Learned estimates of DFT results for real and hypothetical materials:

Crystal	Space group	Method	Result
Cd2Si3BiSbPbO14	P-1	ML-r2SCAN	mean linear CTE at 300 K 5.7 10⁻⁶/K
AgSnPd2	Pm-3m	ML-r2SCAN, quasi-harmonic to first order	r2SCAN-calculated average linear thermal expansivity at T = 300 K 19.7 10⁻⁶/K
Cu3Ir21Pt8	Pmc21	ML-r2SCAN, quasi-harmonic to first order	r2SCAN-calculated average linear thermal expansivity at T = 300 K 7.5 10⁻⁶/K
MgBe7S8	F-43m	ML-r2SCAN	mean linear CTE at 300 K 6.8 10⁻⁶/K